According to ML-r2SCAN+rVV10, tetragonal BaCuCl₄ [P4mm] has an E_form of -1.84 eV atom⁻¹. At the ML-DFT-r2SCAN level, orthorhombic CaNi₂F₆ [Pbcn] shows a hole mass of 20.7 m_0. At the ML-r2SCAN on a learned potential's paths level, O migration by the vacancy mechanism in BaNb4O6 [P4/mmm] (path: the easiest) shows a migration energy of 2.08 eV. According to ML-r2SCAN with HSE06 band edges, a vacant mercury site in monoclinic HgNiGe₂O₆ [C2/c] (Δμ at the growth limit of lowest defect ΔHf) (remark: further charges may be stable) has a formation energy with the Fermi level at midgap of 2.80 eV. According to ML-r2SCAN+rVV10, tetragonal Ba₄SbAsO [I4mm] has a conduction-band effective mass of 0.29 m_0. According to ML-DFT-HSE06, monoclinic MoO(SO₄) [C2/c] has a clamped-ion dielectric permittivity ε(∞) of 5.35. According to ML-r2SCAN+rVV10, melt-quenched amorphous (SiO₂)₀.₉₁₃(La₂O₃)₀.₀₈₇ (remark: a learned potential made the glass) has a density (d) of 2.98 g/cm³. At the ML-r2SCAN+rVV10 level, SrGeCaCl6 [R3c] shows a hole mass of 3.2 m_0.